Properties predicted by machine learning for known or invented materials (not simulated directly).

| crystal | symmetry | system | method | remark | result |
|---|---|---|---|---|---|
| PtSn(10-11)/Gd2BiO2(103) junction | - | - | ML-r2SCAN+rVV10 | - | shortest nearest-neighbor distance across the interface 2.1 angstrom |
| Ca2SiBiN | P4/mmm | - | ML-DFT (r2SCAN) | - | estimated band gap with SOC 0.0 eV |
| calcium niobium oxide (Ca3Nb2O8) | I4/mcm | - | ML-r2SCAN + spin-orbit coupling | - | spin-splitting energy ΔE (CB) 0 meV |
| lutetium manganese iron oxide (Lu3MnFeO9) | P6_3mc | - | ML-r2SCAN+U | - | ab-plane effective electron mass 9 m_e |
| zinc beryllium oxide (ZnBeO2) | Pna2_1 | - | ML-DFT (r2SCAN) | - | vibrational Helmholtz free energy at 200 K 79 meV atom⁻¹ |
| PtGa5 intermetallic | Cmmm | - | ML-DFT (r2SCAN) | - | √⟨v_F²⟩ 11 ×10⁵ m/s |
| cesium phosphide (Cs2P5) | P2_12_12_1 | - | ML-r2SCAN+rVV10 and r2SCAN | - | max. polar LO freq. 495 cm⁻¹ |
| sodium tin telluride (Na4SnTe4) | P2_12_12_1 | - | ML-hybrid DFT (HSE06) | - | estimated direct band gap with SOC 1.7 eV |
| lanthanum praseodymium chromium phosphide (LaPrCr2P6) | Pm | - | ML-DFT (r2SCAN) | - | electron Fröhlich coupling constant 0.4 |
| SiTe2 | P21/c | Br on Te's site | ML-r2SCAN+rVV10 with HSE06 band edges | further charges may be stable | donor level (+1/0) below Ec 0.8 eV |
| Nb2Zr3N5 | P-3m1 | - | ML-DFT-PBEsol | - | ρ 7.8 g/cc |
| magnesium tin bromide (Mg2SnBr6) | P-31m | - | ML-r2SCAN+rVV10 shifted to the HSE06 gap | - | no(589 nm) 2.1 |